# Machine-learning estimates for known or invented materials (not calculations)

Ho₀.₉Be₀.₁O₁.₅₅ on a Si substrate; ML-r2SCAN with hybrid band edges (remark: a learned potential made the glass; this method failed a lab check; 4f levels left out); conduction band discontinuity ΔEc (positive if higher in Ho₀.₉Be₀.₁O₁.₅₅) 1.7 eV
Ti₀.₈Sc₀.₂O₁.₉ on a Ge substrate; ML-r2SCAN with hybrid band edges (remark: a learned potential made the glass; this method failed a lab check); conduction band discontinuity ΔEc (positive if higher in Ti₀.₈Sc₀.₂O₁.₉) 1.3 eV
Y₀.₆Er₀.₄O₁.₅ on a monolayer MoSe₂ substrate; ML-r2SCAN with hybrid band edges (remark: a learned potential made the glass; this method failed a lab check; 4f levels left out); conduction band discontinuity ΔEc (positive if higher in Y₀.₆Er₀.₄O₁.₅) 3.0 eV
Si₀.₇P₀.₃O₁.₃₁N₀.₅₆ on a GaN substrate; ML-r2SCAN with hybrid band edges (remark: a learned potential made the glass; this method failed a lab check); conduction band discontinuity ΔEc (positive if higher in Si₀.₇P₀.₃O₁.₃₁N₀.₅₆) 3.7 eV
Zr₀.₇Sc₀.₃O₁.₁₃N₀.₄₈ on an InGaAs₂ substrate; ML-r2SCAN with hybrid band edges (remark: a learned potential made the glass; this method failed a lab check); conduction band discontinuity ΔEc (positive if higher in Zr₀.₇Sc₀.₃O₁.₁₃N₀.₄₈) 1.8 eV
Si₀.₄Ti₀.₆O₂ on a GaN substrate; ML-r2SCAN with hybrid band edges (remark: a learned potential made the glass; this method failed a lab check); conduction band discontinuity ΔEc (positive if higher in Ti₀.₆Si₀.₄O₂) 1.4 eV
Mg₀.₇Al₀.₃O₁.₁₅ on a Si substrate; ML-r2SCAN with hybrid band edges (remark: a learned potential made the glass; this method failed a lab check); conduction band discontinuity ΔEc (positive if higher in Mg₀.₇Al₀.₃O₁.₁₅) 1.5 eV
Ga₂Si₂O₇ on a GaN substrate; ML-r2SCAN with hybrid band edges (remark: a learned potential made the glass; this method failed a lab check); conduction band discontinuity ΔEc (positive if higher in Ga₂Si₂O₇) 2.0 eV
amorphous Hf0.9Al0.1O1.95 on In2AsP; ML-r2SCAN with hybrid band edges (remark: a learned potential made the glass; this method failed a lab check); conduction band discontinuity ΔEc (positive if higher in Hf₀.₉Al₀.₁O₁.₉₅) 3.1 eV
amorphous Si0.6La0.4O1.8 on SiGe; ML-r2SCAN with hybrid band edges (remark: a learned potential made the glass; this method failed a lab check); conduction band discontinuity ΔEc (positive if higher in Si₀.₆La₀.₄O₁.₈) 3.0 eV
Sn₀.₈N₀.₂O₁.₉ on a 4H-SiC substrate; ML-r2SCAN with hybrid band edges (remark: a learned potential made the glass; this method failed a lab check); conduction band discontinuity ΔEc (positive if higher in Sn₀.₈N₀.₂O₁.₉) -1.8 eV
Ta₀.₇Si₀.₃O₂.₃₅ on a SiGe₃ substrate; ML-r2SCAN with hybrid band edges (remark: a learned potential made the glass; this method failed a lab check); conduction band discontinuity ΔEc (positive if higher in Ta₀.₇Si₀.₃O₂.₃₅) 1.4 eV
Lu₀.₇Ti₀.₃O₁.₆₅ on an InGaAs₂ substrate; ML-r2SCAN with hybrid band edges (remark: a learned potential made the glass; this method failed a lab check); conduction band discontinuity ΔEc (positive if higher in Lu₀.₇Ti₀.₃O₁.₆₅) 2.5 eV
La₀.₇Ga₀.₃O₁.₅ on a monolayer MoSe₂ substrate; ML-r2SCAN with hybrid band edges (remark: a learned potential made the glass; this method failed a lab check); conduction band discontinuity ΔEc (positive if higher in La₀.₇Ga₀.₃O₁.₅) 2.9 eV
Sc₀.₉Zn₀.₁O₁.₄₅ on a Ge substrate; ML-r2SCAN with hybrid band edges (remark: a learned potential made the glass; this method failed a lab check); conduction band discontinuity ΔEc (positive if higher in Sc₀.₉Zn₀.₁O₁.₄₅) 2.6 eV
amorphous Sr0.8In0.2O1.1 on GaN; ML-r2SCAN with hybrid band edges (remark: a learned potential made the glass; this method failed a lab check); conduction band discontinuity ΔEc (positive if higher in Sr₀.₈In₀.₂O₁.₁) 0.5 eV
amorphous Al0.7Ge0.3O1N0.43 on GaN; ML-r2SCAN with hybrid band edges (remark: a learned potential made the glass; this method failed a lab check); conduction band discontinuity ΔEc (positive if higher in Al₀.₇Ge₀.₃O₁N₀.₄₃) 1.6 eV
Sn₀.₇Nb₀.₃O₂.₁₅ on a Ge substrate; ML-r2SCAN with hybrid band edges (remark: a learned potential made the glass; this method failed a lab check); conduction band discontinuity ΔEc (positive if higher in Sn₀.₇Nb₀.₃O₂.₁₅) 0.2 eV
Ca₂La₂O₅ on a Ga₂AsP substrate; ML-r2SCAN with hybrid band edges (remark: a learned potential made the glass; this method failed a lab check); conduction band discontinuity ΔEc (positive if higher in Ca₂La₂O₅) 1.3 eV
Ba₂B₂O₅ on a 4H-SiC substrate; ML-r2SCAN with hybrid band edges (remark: a learned potential made the glass; this method failed a lab check); conduction band discontinuity ΔEc (positive if higher in Ba₂B₂O₅) 0.6 eV
Zr₀.₈Ho₀.₂O₁.₃₈N₀.₃₅ on a 4H-SiC substrate; ML-r2SCAN with hybrid band edges (remark: a learned potential made the glass; this method failed a lab check; 4f levels left out); conduction band discontinuity ΔEc (positive if higher in Zr₀.₈Ho₀.₂O₁.₃₈N₀.₃₅) -0.1 eV
amorphous Si0.6La0.4O1.8 on monolayer MoS2; ML-r2SCAN with hybrid band edges (remark: a learned potential made the glass; this method failed a lab check); conduction band discontinuity ΔEc (positive if higher in Si₀.₆La₀.₄O₁.₈) 3.3 eV
amorphous Hf0.7Er0.3O1.85 on GaN; ML-r2SCAN with hybrid band edges (remark: a learned potential made the glass; this method failed a lab check; 4f levels left out); conduction band discontinuity ΔEc (positive if higher in Hf₀.₇Er₀.₃O₁.₈₅) 1.8 eV
amorphous Si0.9Hf0.1O2 on Si; ML-r2SCAN with hybrid band edges (remark: a learned potential made the glass; this method failed a lab check); conduction band discontinuity ΔEc (positive if higher in Si₀.₉Hf₀.₁O₂) 2.9 eV